All values below are estimates from a machine-learned model of what the named method would give, not calculations or measurements. Some random noise has been added.

The value we adopt for the ML-predicted r²SCAN segregation energy (minimum dopant energy over interface sites minus its energy within the semiconductor) of a single Mg atom replacing Si at the plane of contact between Sr$_{5}$Ge$_{3}$ and silicon(110) (remark: an idealized interface) is -3.3 eV.
This section concerns As on O's site next to Sn on Ti's site in anatase TiO2 (I41/amd), whose binding energy (positive if they attract) (between neutral defects) in ML-predicted HSE is 0.17 eV.
What does ML-predicted HSE give for the binding energy (positive if they attract) (between neutral defects) of a titanium dopant on a zirconium site complexed with a cadmium dopant on a zirconium site in zircon (ZrSiO4)? 0.9 eV.
The ML-predicted r²SCAN prediction for the segregation energy (minimum dopant energy over interface sites minus its energy within the semiconductor) of an extra Sc atom between lattice sites at the rhenium/germanium(001) interface (remark: an idealized interface) is -3.0 eV.
As for substitutional Br on the O site paired with a Ni interstitial defect (Br_O–Ni_i) in zircon-type hafnium(IV) silicate, the association energy (positive if bound) for neutral pair from neutral constituents with ML-predicted HSE comes out at about -0.41 eV.
According to ML-predicted HSE, the E_bind (neutral pair from neutral constituents, energy released on pairing) for the Ca_Si–Ni_i center in zinc-blende SiGe (atomically ordered alloy) equals 2.0 eV.
ML-predicted r²SCAN puts the relaxed work of separation (cost per unit area of detaching the film, with the impurity on the more favourable face) for gold(001) bonded to PtCoO$_{2}$(01-12) with a sheet density of 8.1e14 C atoms per cm² in between (remark: not checked against measurements) at about 0.1 J/m^2.
The association energy (positive = bound) for neutral defects that ML-predicted HSE assigns to the Sb–Pd complex (Sb_Si–Pd_i) in zinc-blende SiGe (an ordered alloy) is 0.1 eV.
Evaluating the total association energy (energy released when the vacancy and all dopants come together, all species neutral) for a vacancy with one Be and three Al on neighbouring lattice sites in α-Ge with ML-predicted HSE gives 2.19 eV.
Turning to Bi on a host lattice site at the TaIr$_{3}$/silicon(001) interface (remark: an idealized interface), the ML-predicted r²SCAN segregation energy (energy change on moving the dopant from inside the semiconductor to its most stable interface site) amounts to -0.25 eV.
The ML-predicted r²SCAN result for the best-site segregation energy (interface minus semiconductor interior) of Zr at an interstitial site located at the silicon(001)/yttrium oxide boundary (remark: an idealized interface; a learned potential made the glass) is -2.45 eV.
Question: For the Cr_i defect bound to a cluster of four Be substituted next to a vacancy in germanium, what is the neutral-interstitial binding energy in ML-predicted HSE? Answer: 1.1 eV.
The table lists the ML-predicted HSE complex binding energy (energy released on pairing) for neutral pair from neutral constituents for interstitial B next to interstitial Sc in wurtzite GaN (P63mc) as about 1.0 eV.
